The following values are all machine-learning estimates of the named functional's results, rather than calculations or measurements. Some random noise has been added.

For the magnesium–fluorine complex (MgHf–FO) in HfSiO4 (hafnium silicate) (I4_1/amd, #141), the pairing energy (neutral pair from neutral constituents, > 0 is attractive) at the ML-predicted HSE level of theory is 6.5 eV.
Evaluating the complex binding energy for neutral defects (energy released on pairing) for the H interstitial adjacent to the Co interstitial in anatase titanium(IV) oxide (I4<sub>1</sub>/amd) with ML-predicted HSE gives 0.45 eV.
The ML-predicted r2SCAN+rVV10 value of the interfacial work of separation (both surfaces relaxed, impurity retained by the one that binds it more strongly) for the interface between Cr (110) and NiGe (210) containing Cl at 13.0 atoms per nm² (remark: this method has passed no lab check, and failed one on pairs that react) is 0.9 J/m^2.
Note on Br$_{Si}$–P$_{Si}$ in zinc blende Si$_{0.5}$Ge$_{0.5}$ (F$\bar{4}$3m, an ordered alloy): pairing energy (neutral defects, positive if bound) with ML-predicted HSE is 0.88 eV.
At the ML-predicted HSE level, the binding energy (neutral defects, positive = bound) for the (Li_Ge + Al_Si) complex in zinc-blende SiGe (ordered mixed crystal) is about 1.0 eV.
The short answer is that the ML-predicted HSE cluster binding energy (isolated neutral vacancy and dopants minus the neutral cluster) for the InBV complex in diamond cubic Si (Fd-3m) is 2.62 eV.
This section concerns a vacancy on the Mo sublattice as a nearest neighbour of a single Br atom replacing S in ML MoS2, whose neutral complex binding energy in ML-predicted HSE is about 2.6 eV.
In ML-predicted r²SCAN, the segregation energy associated with a single Ge atom replacing Si at the buried interface of Sb-covered Si (111) (remark: an idealized interface) is -0.43 eV.
The ML-predicted HSE total association energy (energy released when the vacancy and all dopants come together, all species neutral) for a vacancy whose nearest neighbours include one N and two Ga in diamond-cubic Ge is 2.6 eV.
Turning to Sn (100) bonded to B-terminated ScB2 (11-21) with 13.4 atoms of S per square nanometre in between (remark: this method has passed no lab check, and failed one on pairs that react), the ML-predicted r2SCAN+rVV10 separation energy per unit area (after relaxation, impurity kept on the side that minimizes the energy) amounts to about 0.8 J/m^2.
We report the ML-predicted r2SCAN+rVV10 work of separation (relaxed separated slabs minus the joined interface, per unit area, with the impurity on its preferred side) for Pb (111) on Hf-terminated HfB2 (0001) with 10.5 P atoms per square nanometre where the two meet (remark: this method has passed no lab check, and failed one on pairs that react) as 0.8 J/m^2.
ML-predicted HSE predicts the full dissociation energy (cost of separating the cluster into a vacancy and individual dopants, all neutral) for the BiIn2V cluster in diamond cubic Si to be 5.52 eV.
Modelling the hafnium–aluminum complex (Hf_i–Al_i) in diamond-cubic germanium (Fd-3m) with ML-predicted HSE, one finds that the binding energy Eb (positive means attraction) for neutral pair from neutral constituents is 1.30 eV.
For an interstitial F atom attached to the dopant-decorated vacancy C3V in diamond cubic Si (Fd-3m), ML-predicted HSE gives the sequential binding energy (energy with which the preformed neutral cluster holds one further neutral interstitial) as 3.7 eV.
ML-predicted r²SCAN | the K (110)-on-TaN-terminated tungsten carbide-structured TaN (10-11) interface carrying 13.7 H atoms per square nanometre (remark: not checked against measurements) | relaxed work of separation (impurity left on the energetically preferred surface) | about 1.3 J/m^2
The relaxed work of separation (impurity left on the energetically preferred surface) that ML-predicted r2SCAN+rVV10 assigns to an overlayer of Mg (0001) on YF3 (010) with Al impurities at 8.1e14 cm⁻² at the buried interface (remark: this method failed a lab check: a work of adhesion's change between two substrates) is about 0.44 J/m^2.
